Output of a DFT surrogate for materials that may not exist (not calculations):

We ran ML-r2SCAN meta-GGA on the neutral v_O defect in hexagonal V15O19 (space group P6_3/m) (O-rich conditions) and found that its defect formation energy is 5.4 eV.

We ran ML-r2SCAN meta-GGA on Zn5Sb5Te2As5Se3 (space group P-1) and found that its high-frequency dielectric constant ε_∞ (r2SCAN) is 13.

We ran ML-r2SCAN meta-GGA on orthorhombic LaHfCo10 (space group Pmmm) and found that its incompressibility is 149 GPa.

When amorphous Ta55Zr24Al21 oxide is calculated with ML-r²SCAN+rVV10 (remark: a learned potential made the glass), the formation energy is -3.2 eV/atom.

We ran an ML model of a learned potential on amorphous Si58Cr24Sc18 oxynitride with 12% N and found that its dens. is 2.9 g cm⁻³.

We ran an ML model of a dielectric-dependent hybrid with spin–orbit coupling on the β-Al1.5In0.25Ga0.25O3/β-AlGa0.5In0.5O3 interface grown on β-Ga2O3(−201) (remark: this method failed a lab check) and found that its conduction band step from the first layer to the second layer is -0.7 eV.

We ran ML-r2SCAN meta-GGA on rhombohedral CoAl2VO6 (space group R3) and found that its estimated E_g is 0.6 eV.

We ran ML-r2SCAN meta-GGA on the neutral V_Co defect in orthorhombic ErCoBe2 (space group Cmcm) (Co-rich conditions) and found that its defect formation energy is 1.2 eV.

When WO(AsO4) (space group C2/c) is calculated with ML-PBEsol+U (remark: without LO-TO splitting), the highest Γ-point phonon frequency is 986 cm^-1.

When the neutral V_Ba defect in tetragonal BaB4 (space group I4/mmm) (Ba-rich conditions) is calculated with ML-r2SCAN meta-GGA, the defect formation energy is 3.4 eV.

When hexagonal molybdenum mononitride (11-20) covered by monoclinic tantalum pentoxide (100) is calculated with ML-r²SCAN+rVV10 (remark: this method failed a lab check), the work of separation is 2.7 J m-2.

When hexagonal Ta2GaC(0001) on top of rutile cobalt(II) fluoride (100) is calculated with ML-r²SCAN+rVV10 with HSE06 band edges (remark: this method failed a lab check), the n-SBH is 2.6 eV.

We ran ML-r²SCAN+rVV10 on cubic RuGe(110) covered by cubic cadmium sulfide (110) (remark: this method failed a lab check) and found that its work of separation is 1.4 J m-2.

We ran ML-HSE06 with spin–orbit coupling on the Ga0.375Al0.625As/In0.8125Al0.1875As0.125P0.875 interface grown on GaAs(001) (remark: this method failed a lab check) and found that its conduction band step from the first layer to the second layer is -0.3 eV.

When Na0.5Ag0.5NbO3/NaSbO3 on NdGaO3(001) is calculated with an ML model of a dielectric-dependent hybrid with spin–orbit coupling (remark: this method failed a lab check), the conduction band step from the first layer to the second layer is -0.4 eV.

We ran ML-HSE06 with spin–orbit coupling on the In0.375Ga0.625As0.375Sb0.625/AlSb0.5As0.5 interface grown on GaSb(001) (remark: this method failed a lab check) and found that its valence band step from the second layer to the first layer is 0.4 eV.

When monoclinic BaCuCl3 (space group P2_1/c) is calculated with ML-r²SCAN+rVV10, the ΔH_f is -2.0 eV/atom.

We ran ML-r2SCAN meta-GGA on orthorhombic Tl2CaBr4(010) (space group Pbam) and found that its γ_surf is 0.1 J m-2.

When Ag3K(SO4)Te (space group P21/m) is calculated with ML-HSE06 hybrid DFT, the estimated E_g is 2.2 eV.

When a-Y–Nb–As–Se (35 at.% Y, 30 at.% Nb, 22 at.% As and 13 at.% Se) is calculated with ML-r²SCAN with HSE06's shift (remark: a learned potential made the glass; this method failed a lab check), the estimated optical band gap (Tauc) is 2.6 eV.

When trigonal Nb6Mo2FeBe3(01-12) (space group P-3m1) is calculated with ML-r2SCAN meta-GGA, the work function Φ is 4.2 eV.

When the cadmium(0001)/lithium fluoride (001) (rock salt structure) interface is calculated with ML-r²SCAN+rVV10 with HSE06 band edges, the n-SBH is 5.9 eV.

When a triiron silicide/silicon(001) stack, with segregated Sb is calculated with ML-r2SCAN meta-GGA, the γ_int is 2.1 J m-2.

When a-AlZrHfOx (Al:Zr:Hf = 71:26:3) is calculated with ML-r²SCAN with HSE06's shift (remark: a learned potential made the glass; this method failed a lab check), the estimated optical band gap (Tauc) is 5.5 eV.